All results below come from a machine-learned surrogate that estimates what the named method would give; none is a calculation or measurement. Some random noise has been added.

The predicted interface segregation energy (lowest-energy interface site minus semiconductor bulk site) for a single F interstitial in the interfacial region of Ta₃Sn/Si(110) (remark: an idealized interface), using estimated r²SCAN, is -1.1 eV.
The estimated r2SCAN+rVV10 result for the work of separation (relaxed separated slabs minus the joined interface, per unit area, with the impurity on its preferred side) of Pb(001) on NiSi(111) with a sheet density of 1.1e15 O atoms per cm² where the two meet (remark: this method has passed no lab check, and failed one on pairs that react) is 0.9 J m⁻².
If you need the relaxed work of separation (impurity left on the energetically preferred surface) for Ta(110) on MoSi₂(001) with F at 9.8 atoms per nm² between them (remark: this method has passed no lab check, and failed one on pairs that react), estimated r2SCAN+rVV10 gives 0.5 J m⁻².
The table lists the estimated r2SCAN+rVV10 work of adhesion (energy per area to part the interface into relaxed surfaces, leaving the impurity where the energy is lower) for a layer of K(110) on a substrate of Ta-terminated tungsten carbide-structured TaN(0001) with an amount of Cl equivalent to 2.50 ML sandwiched between them (remark: this method has passed no lab check, and failed one on pairs that react) as 0.49 J m⁻².
Density functional theory with estimated HSE puts the binding energy E$_{b}$ (energy cost of separating the pair) for neutral defects for the H-Br pair (H$_{\mathrm{Ge}}$–Br$_{\mathrm{Ge}}$) in zinc-blende SiGe (F-43m, no. 216, compositionally ordered alloy) at 2.8 eV.
The interface segregation energy obtained with estimated r²SCAN for C substituting for Si at the buried interface of Nb₃Ge-covered Si(001) (remark: an idealized interface) is -0.9 eV.
Density functional theory with estimated r²SCAN puts the dopant segregation energy (positive if the dopant prefers the semiconductor interior to every interface site) for substitutional N at the buried interface of Pt₂Ge-covered Si(001) (remark: an idealized interface) at about -1.76 eV.
Within the estimated HSE approximation, the binding energy (positive if they attract) (between neutral defects) for As on Si's site next to Ru on Si's site in zinc-blende SiGe (F-43m, an ordered alloy) takes the value 1.25 eV.
The estimated r²SCAN data give the segregation energy (energy change on moving the dopant from inside the semiconductor to its most stable interface site) for the a-Y₀.₈Ta₀.₂O₁.₇/SiGe₃(001) heterointerface hosting substitutional In on the Si site (remark: an idealized interface; a learned potential made the glass) as about -0.34 eV.
For the binding energy (positive if they attract) (between neutral defects) for the zirconium interstitial complexed with a silver-for-silicon substitution (Zr_i–Ag_Si) in zincblende SiGe (alloy with ordered site occupancy), the estimated HSE value is about 2.3 eV.
Estimated HSE pair binding energy (positive if bound) for neutral defects for Ca on Si's site next to P on Si's site in diamond cubic Si (Fd-3m): about 2.1 eV.
The relaxed film-substrate work of separation that estimated r2SCAN+rVV10 assigns to an overlayer of Ba(110) on LaB₆(111) with 11.4 atoms of B per square nanometre at the buried interface (remark: this method has passed no lab check, and failed one on pairs that react) is 2.3 J m⁻².
The predicted segregation energy (energy change on moving the dopant from inside the semiconductor to its most stable interface site) for substitutional Zn at the plane of contact between Y₅Ge₃ (Mn5Si3 type) and Si(001) (remark: an idealized interface), using estimated r²SCAN, is -2.6 eV.
The value we adopt for the estimated r²SCAN best-site segregation energy (interface minus semiconductor interior) of As on a host lattice site where MoSi₂ (MoSi2 type) meets Ge(111) (remark: an idealized interface) is -0.86 eV.
For the binding energy (positive if they attract) (between neutral defects) for the O_P–Si_In center in InP, the estimated HSE value is about 0.34 eV.
Using estimated r²SCAN, we find that the relaxed work of separation (cost per unit area of detaching the film, with the impurity on the more favourable face) for TiN(001) deposited over Ti impurities at 1.2e15 cm⁻² on NiGe(210) (remark: not checked against measurements) is about 2.38 J m⁻².
For reference, the estimated HSE pairing energy (neutral pair from neutral constituents, energy cost of separating the pair) for interstitial Ta next to interstitial Ta in CuAu-I ordered InGaAs2 (P-4m2, an ordered alloy) is 1.80 eV.
